Machine-learning estimates for materials that may not exist (not first-principles results).

Q: What does ML-r2SCAN+rVV10 with HSE06 band edges give for tetragonal La₂Pd₂O₅(100) on cubic GaAs(110)?
A: The hole barrier from the film into the substrate is -1.7 eV.